# Approximate values from a learned model for known or invented materials (not calculations)

Crystal; Functional; Remark; Density ρ [g/cm^3]
amorphous Zn42Ge23Ga20Zr15 oxide; ML-r²SCAN+rVV10; a learned potential made the glass; 5.16
amorphous Ba22S43O35; ML-r²SCAN+rVV10; a learned potential made the glass; 4.09
amorphous Zn82Si18 oxide; ML-r²SCAN+rVV10; a learned potential made the glass; 4.83
amorphous Zn44Al38Ga18 oxide; ML-r²SCAN+rVV10; a learned potential made the glass; 4.42
TiYAlOx glass (Ti:Y:Al = 49:36:15); ML-r²SCAN+rVV10; a learned potential made the glass; 4.37
In–Ge–Se glass (34 at.% In, 35 at.% Ge and 31 at.% Se); ML-r²SCAN+rVV10; a learned potential made the glass; 5.67
Ga–Sn–Sb glass (41 at.% Ga, 36 at.% Sn and 23 at.% Sb); ML-r²SCAN+rVV10; a learned potential made the glass; 5.96
TiBiTeLaOx glass (Ti:Bi:Te:La = 31:26:27:16); ML-r²SCAN+rVV10; a learned potential made the glass; 6.08
amorphous Ni67Y24Ti9; ML-r²SCAN; a learned potential made the glass; 7.09
Sc–Se glass (34 at.% Sc and 66 at.% Se); ML-r²SCAN+rVV10; a learned potential made the glass; 4.40
SiPbBiOx glass (Si:Pb:Bi = 42:32:26); ML-r²SCAN+rVV10; a learned potential made the glass; 6.28
amorphous In38Ge36W26 oxide; ML-r²SCAN+rVV10; a learned potential made the glass; 5.75
tantalum magnesium oxide glass (Mg/(Ta+Mg) = 0.07); ML-r²SCAN+rVV10; a learned potential made the glass; 7.39
La–Ti–Ca–Co glass (51 at.% La, 27 at.% Ti, 17 at.% Ca and 5 at.% Co); ML-r²SCAN; a learned potential made the glass; 4.96
SnSiInOx glass (Sn:Si:In = 75:14:11); ML-r²SCAN+rVV10; a learned potential made the glass; 6.02
ZnSiInHfOx glass (Zn:Si:In:Hf = 33:33:27:7); ML-r²SCAN+rVV10; a learned potential made the glass; 5.15